| compound | symmetry | theory | me* [m_0] |
|---|---|---|---|
| NaYSiS4 | P2_1 | ML-DFT (r2SCAN) | 1.3 |
| Sr3TiSi2O9 | P21/c | ML-r2SCAN+U | 11 |
| Tl2MgCl3H | Immm | ML-r2SCAN+U+rVV10 | 0.5 |
| Cu3TbMo2O6 | C2/m | ML-r2SCAN+U | 0.9 |
| Ga2AlS4 | P-3 | ML-r2SCAN+rVV10 | 0.7 |
| BiGa7Se20 | Cm | ML-DFT (r2SCAN) | 0.6 |
| Rb3Na3Nb6P4O28 | P3m1 | ML-DFT (r2SCAN) | 1.6 |
| Rb2LiAg3Sb2 | C2/c | ML-r2SCAN+rVV10 | 0.3 |
| Cs2RbInSb2 | Ibam | ML-r2SCAN+rVV10 | 0.4 |
| Bi3AgGeSe7 | P6_3 | ML-r2SCAN+rVV10 | 0.4 |
| Na4WSe4S | Pm | ML-DFT (r2SCAN) | 1.3 |
| YZr4Ag4RhF30 | P2/m | ML-DFT (r2SCAN) | 5 |